Machine-learning estimates, not calculations

Crystal  Symmetry  Case  Theory  Remark  Result
m-hafnium oxide  -  Si–Li defect pair (SiHf–LiHf)  ML-HSE  -  binding energy (positive if they attract) (Li_Hf(0) + Si_Hf(0) → Li_Hf–Si_Hf(0)) 1.25 eV
SiC  P63mc  Ti migration by the interstitial mechanism, 4H, charge 0  estimated r²SCAN  -  migration barrier 2.64 eV
θ-alumina  C2/m  Co_i diffusion, q = +1  ML-r²SCAN  -  migration barrier 0.28 eV
monoclinic zirconia  P21/c  H–In defect pair (H_i–In_Zr)  ML-HSE  shallow levels aren't counted  transition level above valence band (+1/0) 0.38 eV
diamond cubic silicon  -  Fe–Fe defect pair (Fe_i–Fe_i)  ML-predicted HSE  -  binding energy (positive if they attract) (between neutral defects) 0.35 eV